HgZnAc2O5 in P21
functional: ML-r2SCAN+U
G: 30.8 GPa

SrTi0.25Ge0.75O3/YInO3 on SrTiO3(001)
functional: an ML model of a dielectric-dependent hybrid+SOC
remark: this method failed a lab check
E_c(YInO3) - E_c(SrTi0.25Ge0.75O3): 0.89 eV

Ni5Sr2Ba3O10 in Pnma
functional: ML-HSE06 hybrid DFT
high-frequency dielectric constant: 4.26

Mo4Li3O8 in I222
functional: ML-r2SCAN+U
G: 54 GPa

GaN (000-1)/AuZn interface
functional: ML-r2SCAN meta-GGA
interfacial energy: 1.10 J/m2

ScZn2NbN4 in Pmn21
functional: ML-r2SCAN meta-GGA
ε_s: 14.0

Ir2PdO6 in Pmn21
functional: ML-r2SCAN meta-GGA
estimated band gap: 0.00 eV

Nb10In11CuRh12 in C2/m
functional: ML-r2SCAN meta-GGA
K_0: 166 GPa

IrRh4Mg in C2/m
functional: ML-r2SCAN meta-GGA
Drude plasma energy ħΩ_p: 4.98 eV

TcReS4 in P-1
functional: ML-r2SCAN+rVV10
formation energy from the elements: -0.74 eV/atom

LiCu2Cd4Ga3Se10 in C2
functional: ML-HSE06 hybrid DFT
estimated band gap: 1.45 eV

amorphous In62Ge21Zn17 oxide
functional: ML-r2SCAN meta-GGA
remark: a learned potential made the glass
ε_s: 14.2

Pm-3m CoAl(100) on P42/ncm AuI(001)
functional: ML-r2SCAN+rVV10 with HSE06 band edges
remark: this method failed a lab check
electron Schottky barrier: 1.59 eV

Pt(001) on NiGe(210) (MnP structure)
functional: ML-r2SCAN+rVV10
remark: this method failed a lab check
interfacial cleavage energy: 3.59 J/m2

TaCu2CsS4 in Ama2
functional: ML-r2SCAN+rVV10
remark: without LO-TO splitting
ω_max(Γ): 436 cm-1

Sn (tin) in I41/amd, dilute solid solution of titanium
functional: ML-r2SCAN meta-GGA
solution energy relative to the elemental solute: 0.63 eV

SrZr0.5Ti0.5O3/KTaO3 on SrZrO3(001)
functional: an ML model of a dielectric-dependent hybrid+SOC
remark: this method failed a lab check
E_v(SrZr0.5Ti0.5O3) - E_v(KTaO3): -0.19 eV

ZnO (000-1)/BePd interface
functional: ML-r2SCAN with HSE06 band edges
remark: this method failed a lab check
electron Schottky barrier: 0.31 eV

SiGe (Ge fraction 0.875)/SiGe (Ge fraction 0.21875) heterojunction on Si(001)
functional: ML-HSE06+SOC
remark: this method failed a lab check
E_v(Si0.125Ge0.875) - E_v(Si0.78125Ge0.21875): 0.69 eV

LaGd4TiSbO11 in P21/c
functional: ML-r2SCAN meta-GGA
ε_s: 29.6

CeNiZn in P-62m
functional: ML-r2SCAN meta-GGA
G: 29.6 GPa

orthorhombic Ag2BaSnS4 (001) on an orthorhombic CuSbS2 (001) substrate, lattice match 2
functional: ML-r2SCAN+rVV10 with HSE06 band edges
E_v(Ag2BaSnS4) - E_v(CuSbS2): 0.46 eV

Sr21AlGaSn7O31 in R3m
functional: ML-r2SCAN meta-GGA
K_0: 72 GPa

Tb2CuGe2 in P4/mbm, (301) surface
functional: ML-r2SCAN meta-GGA
WF: 3.52 eV

I-42d ZnSiAs2(110) on C2/c LaNbO4(110)
functional: ML-r2SCAN+rVV10 with HSE06 band edges
E_v(ZnSiAs2) - E_v(LaNbO4): 2.22 eV

Ta2CaN4 in P21
functional: ML-HSE06 hybrid DFT
ε_s: 16.6

V5Sr3O12 in I41/acd
functional: ML-r2SCAN+U
formation energy from the elements: -2.85 eV/atom

CdSTe (Te fraction 0.25)/CdSSe (Se fraction 0.375) heterojunction on GaAs(001)
functional: ML-HSE06+SOC
remark: this method failed a lab check
E_c(CdS0.625Se0.375) - E_c(CdS0.75Te0.25): -0.10 eV

ordered GeTe0.2Se0.8 in Cm, Zn_i defect
functional: an ML model of the study of a defect (r2SCAN+rVV10, against HSE06's band edges)
remark: further charges may be stable
ΔH_f of the defect at E_F = E_VBM + E_g/2 in its most favorable growth limit: 2.37 eV

glassy Fe0.89H0.11 (mass density 2.192 g cm⁻³)
functional: ML-r2SCAN+rVV10
remark: a learned potential made the glass
E: 164 GPa

MgZn8 in I4/mmm
functional: ML-r2SCAN meta-GGA
Drude plasma energy ħΩ_p: 9.64 eV

WO3N2H4 in P3221, (10-10) surface
functional: ML-r2SCAN meta-GGA
surface energy σ: 0.34 J/m2